Ir (Fm-3m), dilute Se solute / ML-r2SCAN / enthalpy of dissolution of the solute from its elemental form 2.83 eV
BaSrSi (#129), silicon vacancy (V_Si) diffusion, path: the easiest / ML-r²SCAN on a learned potential's paths / activation energy for migration 1.68 eV
GaAs1−xPx (x = 0.3125)/GaAs heterojunction (substrate: Al0.125Ga0.875P(001)) / ML-HSE06+SOC (remark: this method failed a lab check) / valence band offset ΔEv (positive if lower in GaAs) -0.19 eV
amorphous Si53Fe34Sn13 oxide / ML-r²SCAN+rVV10 (remark: a learned potential made the glass) / E-modulus 68 GPa
YVO4 (yttrium vanadate) (#63), H_i defect / ML-HSE06 (remark: further charges may be stable) / trap level Et − Ev (+1/0) 3.28 eV
La2Pd2Te (#127) / ML-r2SCAN / bulk elastic modulus 76 GPa
GaAs/Hg0.6875Zn0.3125S0.75Se0.25 heterojunction (substrate: GaAs(001)) / ML-HSE06+SOC (remark: this method failed a lab check) / valence band offset ΔEv (positive if lower in Hg0.6875Zn0.3125S0.75Se0.25) 0.55 eV
a-(Ta2O5)0.575(PbO)0.362(ZrO2)0.063 / ML-r²SCAN+rVV10 (remark: a learned potential made the glass) / E-modulus 69 GPa
Na3In12Ir3Pd5Pb3 (#63) / ML-r2SCAN / plasma energy 3.20 eV
amorphous W81Ge19 oxide / ML-r²SCAN+rVV10 (remark: a learned potential made the glass) / per-atom formation energy -2.14 eV/atom
Y4MgAgAl2 (R-3m), (01-12) surface / ML-r2SCAN / specific surface energy 1.22 J/m²
amorphous As21Ge7Se47In25 / ML-r²SCAN with HSE06's shift (remark: a learned potential made the glass; this method failed a lab check) / predicted Tauc gap 1.18 eV
InAs (indium monoarsenide) (#186), Cr_As defect / ML-r²SCAN+rVV10 with HSE06 band edges (remark: further charges may be stable) / acceptor ionization energy (0/-1) 0.40 eV
Ba3ZrO5 (#123) / ML-r2SCAN / predicted E_gap 2.88 eV
Be9BO9N (#8) / ML-r2SCAN (remark: without LO-TO splitting) / highest optical phonon frequency at Γ 1078 1/cm
BiAsS4 (#141) / ML-HSE06 / formation energy per atom -0.14 eV/atom
amorphous Co61Nb39 oxide / ML-r²SCAN+rVV10 (remark: a learned potential made the glass) / per-atom formation energy -2.32 eV/atom
Pr2RuCd4 (P-31m) / ML-r2SCAN / formation energy per atom -0.27 eV/atom
a-Al0.52Si0.48O0.888N0.568 / ML-r2SCAN (remark: a learned potential made the glass) / ΔE_form -2.22 eV/atom
Ag2AuGaF6 (#12) / ML-r2SCAN / effective mass of holes 3.23 m_e
a-Ge6Te21Se73 / ML-r²SCAN+rVV10 (remark: a learned potential made the glass) / E-modulus 14.1 GPa
Ge6AgS5 (Cmcm), (131) surface / ML-r²SCAN+rVV10 / work function 4.73 eV
a-Ge15Si18Se60S7 / an ML model of a learned potential / dens. 3.26 g/cc
SrY2S4 (Pnma), Mn on Y's site / ML-r²SCAN with HSE06 band edges (remark: further charges may be stable) / trap level Et − Ev (+1/0) 0.71 eV